Estimated by a model fitted to DFT

* P63/mmc Zn(10-10) on P63/mmc Pt2B(0001): ML-predicted r2SCAN+rVV10 work of separation W_sep 3.23 J/m2
* rhombohedral RbTmS2(0001)/trigonal calcium iodide (0001): ML-predicted r2SCAN+rVV10 work of separation W_sep 0.15 J/m2
* cubic cobalt disilicide (110)/cubic LaPt2(110): ML-predicted r2SCAN+rVV10 work of separation W_sep 3.19 J/m2
* orthorhombic lanthanum yttrium oxide (110)/perovskite SrBiO3(011): ML-predicted r2SCAN+rVV10 work of separation W_sep 1.94 J/m2
* fcc platinum(100)/orthorhombic indium monosulfide (100): ML-predicted r2SCAN+rVV10 (remark: this method failed a lab check: work of separation) work of separation W_sep 1.82 J/m2
* P6/mmm LaGa2(0001) on I4/mmm Gd2BiO2(001): ML-predicted r2SCAN+rVV10 work of separation W_sep 2.46 J/m2
* P63/mmc Mg(10-10) on Fd-3m HfMo2(100): ML-predicted r2SCAN+rVV10 work of separation W_sep 2.84 J/m2
* nickel(001) on a Ti-terminated 211 MAX-structured Ti2AlN(0001) substrate: ML-predicted r2SCAN+rVV10 (remark: this method has passed no lab check, and failed one on pairs that react) work of separation W_sep 5.88 J/m2
* rhombohedral Bi2Te2Se(0001)/monoclinic strontium metasilicate (10-1): ML-predicted r2SCAN+rVV10 work of separation W_sep 0.27 J/m2
* hexagonal Pt2B(10-10)/trigonal discandium carbide (0001): ML-predicted r2SCAN+rVV10 work of separation W_sep 4.35 J/m2
* bcc tantalum(100)/orthorhombic calcium chloride (100): ML-predicted r2SCAN+rVV10 (remark: this method failed a lab check: work of separation) work of separation W_sep 0.63 J/m2
* rosiaite-type lead metaantimonate (10-12)/antiperovskite K3OI(100): ML-predicted r2SCAN+rVV10 work of separation W_sep 1.77 J/m2